ML estimates for materials that may not exist (not calculations)

Q: What does ML-r2SCAN+U give for LaFeF₆ in P2₁/m, no. 11 (at 300 K)?
A: The wavenumber below which vibrational modes carry 90% of the heat current is 300 cm⁻¹.

Q: What does ML-r2SCAN give for Mg₄HfW₂O₁₂ in R3̄, no. 148 (at 300 K)?
A: The wavenumber below which vibrational modes carry 90% of the heat current is 161 cm⁻¹.

Task: estimate the ML-r2SCAN result for Tb₂Ni(SO₄)₂(TeO₃)₂ in P1̄, no. 2 (at 300 K).
Answer: wavenumber below which vibrational modes carry 90% of the heat current 196 cm⁻¹

Task: estimate the ML-r2SCAN result for Nb₃Ga₂Cu₃Se₈ in P3m1, no. 156 (at 300 K).
Answer: wavenumber below which vibrational modes carry 90% of the heat current 89 cm⁻¹

Task: estimate the ML-r2SCAN+rVV10 result for Lu2TiSe3O3 in P21 (at 300 K).
Answer: wavenumber below which vibrational modes carry 90% of the heat current 236 cm⁻¹

Task: estimate the ML-r2SCAN result for Rb₂CoTe₃O₁₂ in R3̄m, no. 166 (at 300 K).
Answer: wavenumber below which vibrational modes carry 90% of the heat current 237 cm⁻¹

Task: estimate the ML-r2SCAN result for BaY₄O₃F₈ in P1, no. 1 (at 300 K).
Answer: wavenumber below which vibrational modes carry 90% of the heat current 157 cm⁻¹

Task: estimate the ML-r2SCAN result for SrAlCH in P3m1, no. 156 (at 300 K).
Answer: wavenumber below which vibrational modes carry 90% of the heat current 213 cm⁻¹

Q: What does ML-r2SCAN give for SrSiOSe₂ in P2₁2₁2₁, no. 19 (at 300 K)?
A: The wavenumber below which vibrational modes carry 90% of the heat current is 225 cm⁻¹.

Task: estimate the ML-r2SCAN+rVV10 result for Rb₅Zr₂AuBr₆F₁₂ in C2/m, no. 12 (at 300 K).
Answer: wavenumber below which vibrational modes carry 90% of the heat current 137 cm⁻¹

Q: What does ML-r2SCAN give for lithium sodium sulfate in P31c, no. 159 (at 300 K)?
A: The wavenumber below which vibrational modes carry 90% of the heat current is 162 cm⁻¹.

Task: estimate the ML-r2SCAN result for ZnWF₆ in R3̄, no. 148 (at 300 K).
Answer: wavenumber below which vibrational modes carry 90% of the heat current 168 cm⁻¹